ML-r2SCAN predicts that the (111) surface of SrPt9Si23Ag3 (space group P1) has a meta-GGA (r2SCAN) adsorption energy for *O of -1.46 eV.

ML-r2SCAN+rVV10 gives amorphous Si68La32 oxide (remark: a learned potential made the glass) a formation energy per atom (E_form) of -3.26 eV atom⁻¹.

an ML model of the study of adsorption in HSE06+D4 (starting from r2SCAN's structures) gives a Mg2GeAs(010) slab (space group Cmcm) a HSE06-D4 Ead of O of -0.28 eV.

ML-r2SCAN gives Pt3AuLa2 (space group P6/mmm) a predicted electronic band gap of 0.00 eV.

ML-r2SCAN predicts that AlGaAg2Se4 (space group I-4) has an electronic part of the relative permittivity at the r²SCAN level of 6.87.

ML-r2SCAN+rVV10 predicts that single-layer Sb2Te3 on a Hf (0001) electrode has an unrelaxed work of adhesion of 3.56 J/m2.

ML-r2SCAN predicts that an isolated As solute atom in Ir (space group P63/mmc) has a dissolution energy from the elemental solute of 1.45 eV.

ML-r2SCAN+rVV10 with HSE06 band edges gives Sn(100) on CaF2(110) (fluorite structure) a Schottky barrier Φn of 4.35 eV.

ML-BEEF-vdW, on RPBE's structures gives the (010) surface of TaW (space group Cmmm) an adsorption energy ΔE_N calculated with the BEEF-vdW functional of -2.19 eV.

ML-RPBE predicts that a Ti4SiO2(010) slab (space group Cmcm) has an energy of hydrogen adsorption with the revised Perdew–Burke–Ernzerhof (RPBE) functional of -0.73 eV.

ML-r2SCAN predicts that a BeW electrode on a-Al2O3 (remark: a learned potential made the glass) has an unrelaxed W_sep of 2.52 J/m2.

ML-DD-RSH-CAM gives Li on Ca's site in CaGe2O5 (space group P-1) (remark: further charges may be stable) an ε(0/-1) − Ev of 2.23 eV.

ML-r2SCAN+rVV10 predicts that ScK3Br6 (space group R-3) has a bulk modulus of 16.9 GPa.

ML-RPBE predicts that the (1-10) surface of Fe9Ga7O24 (space group P1) has an energy of hydrogen adsorption with the revised Perdew–Burke–Ernzerhof (RPBE) functional of -1.19 eV.

ML-r2SCAN predicts that the PdAs2/ZnS (110) metal-semiconductor junction has an areal energy density of the interface of 1.22 J/m2.

ML-r2SCAN predicts that an AmRa2SbO6(01-18) slab (space group R-3m) has a valence band maximum below the vacuum level of 3.44 eV.

an ML model of a dielectric-dependent hybrid with spin–orbit coupling predicts that NaSbO3/K0.5Ag0.5NbO3 on K0.5Ag0.5NbO3(001) (remark: this method failed a lab check) has a valence-band offset (NaSbO3 minus K0.5Ag0.5NbO3) of -0.94 eV.

ML-r2SCAN gives Tm5AsS4 (space group Immm) an E_form of -2.15 eV atom⁻¹.

ML-r2SCAN with HSE06 band edges predicts that the TaPd2/Si (110) metal-semiconductor junction, with Ca segregation (remark: this method failed a lab check) has a Schottky barrier Φn of 0.48 eV.

ML-r2SCAN+rVV10 gives WC-type MoP (0001) on an orthorhombic Ca2Sn (100) substrate (remark: this method failed a lab check) a work of separation (WoS) of 2.15 J/m2.

ML-r2SCAN with HSE06 band edges predicts that the ZrGe/InAs (100) metal-semiconductor junction (remark: this method failed a lab check) has a Schottky barrier Φn of -0.43 eV.

ML-r2SCAN with HSE06 band edges predicts that the point defect H_i in VMgCuO4 (space group Cmcm) (remark: further charges may be stable) has an ε(+1/0) − Ev of 1.23 eV.

ML-r2SCAN+rVV10 predicts that Ca-terminated CaZrO3 (010) (orthorhombic perovskite type) covered by Tl (0001) (remark: this method failed a lab check) has an interfacial cleavage energy of 0.58 J/m2.

ML-r2SCAN predicts that Ga2Mo2Ti (space group P4/mbm) has a shear modulus μ of 109 GPa.

ML-r2SCAN+rVV10 gives Pd7NiIn2Al3Mg8 (space group R3m) a bulk modulus of 98 GPa.

ML-r2SCAN+rVV10 predicts that TiN (110) (rock salt type) covered by Rh (111) (remark: this method failed a lab check) has an interfacial cleavage energy of 4.02 J/m2.

ML-r2SCAN+rVV10 predicts that B-terminated TiB2 (0001) (aluminium diboride type) covered by Pb (001) (remark: this method failed a lab check) has an interfacial cleavage energy of 2.03 J/m2.

ML-r2SCAN predicts that Au2ThP2 (space group P-3m1) has an average electron effective mass of 0.35 mₑ.

ML-r2SCAN gives the (100) surface of YIn3 (space group Pm-3m) an E_surf of 0.84 J/m2.

ML-r2SCAN+rVV10 predicts that a MgSr4Te5(0001) slab (space group R-3m) (from the bulk band edges) has a valence band maximum below the vacuum level of 5.05 eV.

ML-r2SCAN with hybrid band edges predicts that the a-Sc0.8Hf0.2O1.6/Ge insulator-semiconductor interface (remark: a learned potential made the glass; this method failed a lab check) has a CBO (barrier for electrons) of 2.68 eV.

ML-r2SCAN+rVV10 gives Mo-terminated MoC (0001) (tungsten carbide type) covered by CoAl (110) (remark: this method failed a lab check) an interfacial cleavage energy of 4.58 J/m2.